Estimates for ideal, clean interfaces

[estimated r²SCAN+rVV10] CaAg(010) [Cmcm] on SrCaSi(001) [Pnma] (remark: this method failed a lab check: work of separation): W_sep = 0.97 J m-2
[estimated r²SCAN+rVV10] Nb₅Ge₃(110) [I4/mcm] on Hf₃Ge₂(110) [P4/mbm]: W_sep = 3.96 J m-2
[estimated r²SCAN+rVV10] Nb₃Pt(100) [Pm3̄n] on BaF₂(111) [Fm3̄m] (remark: this method failed a lab check: work of separation): W_sep = 1.05 J m-2
[estimated r²SCAN+rVV10] CaAg(001) [Cmcm] on NdB₆(111) [Pm3̄m]: W_sep = 1.37 J m-2
[estimated r²SCAN+rVV10] NbN(101̄0) [P6̄m2] on Ag₂SeO₄(011) [Fddd] (remark: this method failed a lab check: work of separation): W_sep = 0.86 J m-2
[estimated r²SCAN+rVV10] TiB(001) [Pnma] on Co(111) [Fm3̄m]: W_sep = 4.58 J m-2
[estimated r²SCAN+rVV10] Ag₂O₃(010) [Fdd2] on Cs₂PtC₂(101̄0) [P3̄m1]: W_sep = 1.24 J m-2
[estimated r²SCAN+rVV10] LaMg(110) [Pm3̄m] on MgAl₂O₄(100) [Fd3̄m] (remark: this method failed a lab check: work of separation): W_sep = 2.24 J m-2
[estimated r²SCAN+rVV10] YGe₃(010) [Cmcm] on ZrW₂(100) [Fd3̄m]: W_sep = 4.56 J m-2
[estimated r²SCAN+rVV10] Er(101̄0) [P6₃/mmc] on Ta₃N₅(110) [Cmcm] (remark: this method failed a lab check: work of separation): W_sep = 3.51 J m-2
[estimated r²SCAN+rVV10] Au(111)–Li₃PO₄(010) interface (remark: this method failed a lab check: a work of adhesion's change between two substrates): W_sep = 0.55 J m-2
[estimated r²SCAN+rVV10] Ba(110) on C(0001) (graphite structure) (remark: this method failed its lab check): W_sep = 0.65 J m-2